compound & symmetry & system & method & remark & (+/0) charge transition level above the VBM [eV] \\
\hline
orthorhombic Cs2LiAlAs2 & #72 & Se_As & ML-r2SCAN+rVV10 with HSE06 band edges & further charges may be stable & 1.88 \\
Cs8KYZr3Sb8 & C2 & interstitial Zr & ML-DD-RSH-CAM & further charges may be stable & 1.53 \\